Machine-learning estimates, not calculations

We ran ML-predicted r²SCAN+rVV10 on the rhombohedral Bi(0001)/cubic Yb(111) interface and found that its work per unit area to separate the interface into two free surfaces is 1.16 J/m2.
We ran ML-predicted r²SCAN+rVV10 on the fcc Pd(111)/orthorhombic Cu2GeTe3(121) interface and found that its work per unit area to separate the interface into two free surfaces is 2.28 J/m2.
We ran ML-predicted r²SCAN+rVV10 on P4/nmm PrOBr(001) on I-42d ZnSnP2(100) and found that its work per unit area to separate the interface into two free surfaces is 0.27 J/m2.
We ran ML-predicted r²SCAN+rVV10 on the cubic TaIr3(111)/cubic ScB12(111) interface and found that its work per unit area to separate the interface into two free surfaces is 6.05 J/m2.
When the orthorhombic AuSn4(010)/bcc Mo(110) interface is calculated with ML-predicted r²SCAN+rVV10, the work per unit area to separate the interface into two free surfaces is 2.96 J/m2.
We ran ML-predicted r²SCAN+rVV10 on the rhombohedral Sr2NBr(10-11)/orthorhombic Na2PtO2(011) interface and found that its work per unit area to separate the interface into two free surfaces is 0.36 J/m2.
We ran ML-predicted r²SCAN+rVV10 on the rock-salt HoS(100)/hexagonal MoS2(0001) interface (remark: this method failed a lab check: work of separation) and found that its work per unit area to separate the interface into two free surfaces is 0.89 J/m2.
When F-43m BeTe(110) on P21/c La2Si2O7(011) is calculated with ML-predicted r²SCAN+rVV10, the work per unit area to separate the interface into two free surfaces is 0.65 J/m2.
When R-3c LaCuO3(01-12) on Pm-3m ZrRh3(100) is calculated with ML-predicted r²SCAN+rVV10, the work per unit area to separate the interface into two free surfaces is 6.02 J/m2.
We ran ML-predicted r²SCAN+rVV10 on the cubic LuPd(110)/hexagonal BaNiO3(10-10) interface (remark: this method failed a lab check: work of separation) and found that its work per unit area to separate the interface into two free surfaces is 3.33 J/m2.
We ran ML-predicted r²SCAN+rVV10 on the cubic LaCd(100)/hexagonal VB2(10-11) interface and found that its work per unit area to separate the interface into two free surfaces is 2.87 J/m2.
We ran ML-predicted r²SCAN+rVV10 on the fcc Rh(100)/CsCl-type NdZn(100) interface and found that its work per unit area to separate the interface into two free surfaces is 4.39 J/m2.
When Cu(001) on top of B-terminated aluminium diboride-type YB2(0001) is calculated with ML-predicted r²SCAN+rVV10 (remark: this method has passed no lab check, and failed one on pairs that react), the reversible work per unit area to separate the interface into two free surfaces is 4.48 J/m2.
We ran ML-predicted r²SCAN+rVV10 on the cubic YPt3(100)/orthorhombic ZrSi(010) interface and found that its work per unit area to separate the interface into two free surfaces is 4.67 J/m2.
We ran ML-predicted r²SCAN+rVV10 on the tetragonal Mo5Ge3(110)/hcp Os(10-11) interface and found that its work per unit area to separate the interface into two free surfaces is 5.56 J/m2.
We ran ML-predicted r²SCAN+rVV10 on the tetragonal ZnSnAs2(110)/orthorhombic Sr3GeO(100) interface and found that its work per unit area to separate the interface into two free surfaces is 1.29 J/m2.
When the L21 Co2FeAl(110)/Td-WTe2(001) interface is calculated with ML-predicted r²SCAN+rVV10, the work per unit area to separate the interface into two free surfaces is 1.12 J/m2.
When Fm-3m Rh(110) on Pnma Cr3C2(001) is calculated with ML-predicted r²SCAN+rVV10, the work per unit area to separate the interface into two free surfaces is 5.28 J/m2.
When R-3m B6P(0001) on P42/nmc HfO2(101) is calculated with ML-predicted r²SCAN+rVV10, the work per unit area to separate the interface into two free surfaces is 2.32 J/m2.
When the rock-salt InTe(110)/orthorhombic Mo2C(101) interface is calculated with ML-predicted r²SCAN+rVV10, the work per unit area to separate the interface into two free surfaces is 2.24 J/m2.
When the tetragonal Ta2Ni(211)/tetragonal BaTiO3(210) interface is calculated with ML-predicted r²SCAN+rVV10 (remark: this method failed a lab check: work of separation), the work per unit area to separate the interface into two free surfaces is 2.71 J/m2.
When Fd-3m PrPt2(100) on F-43m GaAs(100) is calculated with ML-predicted r²SCAN+rVV10 (remark: this method failed a lab check: work of separation), the work per unit area to separate the interface into two free surfaces is 2.75 J/m2.
When Fm-3m ScS(100) on Fm-3m Pd(111) is calculated with ML-predicted r²SCAN+rVV10, the work per unit area to separate the interface into two free surfaces is 3.09 J/m2.
When the hexagonal AlB2(0001)/orthorhombic CaH2(011) interface is calculated with ML-predicted r²SCAN+rVV10 (remark: this method failed a lab check: work of separation), the work per unit area to separate the interface into two free surfaces is 1.06 J/m2.
When the β′-TaRu(110)/C40 TaGe2(0001) interface is calculated with ML-predicted r²SCAN+rVV10, the work per unit area to separate the interface into two free surfaces is 4.08 J/m2.
We ran ML-predicted r²SCAN+rVV10 on P-3m1 TiSe2(0001) on P63/mmc MoS2(0001) (remark: this method failed a lab check: work of separation) and found that its work per unit area to separate the interface into two free surfaces is 0.31 J/m2.
When the γ-Sr2GeSe4(100)/orthorhombic LiC(011) interface is calculated with ML-predicted r²SCAN+rVV10, the work per unit area to separate the interface into two free surfaces is 0.41 J/m2.
When P63/mmc Ti2AlC(0001) on C2/m Sc2Si2O7(110) is calculated with ML-predicted r²SCAN+rVV10 (remark: this method failed a lab check: work of separation), the work per unit area to separate the interface into two free surfaces is 2.04 J/m2.
When the CsCl-type NdCd(111)/tetragonal BaTiO3(100) interface is calculated with ML-predicted r²SCAN+rVV10 (remark: this method failed a lab check: work of separation), the work per unit area to separate the interface into two free surfaces is 2.48 J/m2.
We ran ML-predicted r²SCAN+rVV10 on I4/mmm Pt2Si(101) on Pbam Ti9Se2(010) and found that its work per unit area to separate the interface into two free surfaces is 2.69 J/m2.
When the orthorhombic TlI(010)/cubic BeSe(110) interface is calculated with ML-predicted r²SCAN+rVV10, the work per unit area to separate the interface into two free surfaces is 0.28 J/m2.
We ran ML-predicted r²SCAN+rVV10 on the cubic AgBr(100)/PbFCl-type BaHCl(001) interface and found that its work per unit area to separate the interface into two free surfaces is 0.36 J/m2.